Estimates, from a fitted model

# ML-estimated electronic dielectric constant; ML-estimated fusion temperature [K]
NaInFe$_{2}$HgS$_{6}$ 6.4 1100
LuBSe$_{3}$ 6.5 1300
Al$_{0.41}$In$_{0.03}$Ga$_{0.56}$N$_{0.9}$O$_{0.1}$ 4.51 2000
Rb$_{3}$Sb$_{11}$S$_{19}$Pb$_{3}$Te$_{2}$ 9.8 870
Be$_{2}$Si 12.3 1600
Pr$_{2}$CdSe$_{4}$ 7.0 1600
GaMnPO 8.2 1500
K$_{2}$NbGa$_{2}$Cl$_{3}$O$_{5}$ 2.89 1100